Surrogate-model predictions

Within surrogate HSE06, As on C's site next to P on Si's site in 4H-SiC [P63mc] (remark: shallow levels aren't counted) is found to have a (+2/0) level relative to the valence band maximum of 2.55 eV.
A tantalum–strontium defect pair (Ta_Al–Sr_Al) in theta-aluminum(III) oxide was studied in estimated HSE06, where its binding energy (energy cost of separating the pair) for neutral defects equals 4.6 eV.
Within ML-estimated HSE06, a fluorine–niobium defect pair (F_i–Nb_Hf) in m-hafnium(IV) oxide (remark: shallow levels aren't counted) is found to have a (-1/-2) level relative to the valence band maximum of 4.68 eV.
Within estimated HSE06, a phosphorus–manganese defect pair (P_Al–Mn_Al) in AlN (aluminium nitride) (remark: shallow levels aren't counted) is found to have a (+1/-1) level relative to the valence band maximum of 4.34 eV.
Cl on N's site next to interstitial Cr in wurtzite GaN [P63mc] was studied in ML-HSE06 (remark: shallow levels aren't counted), where its (+5/+4) level relative to the valence band maximum equals 0 eV.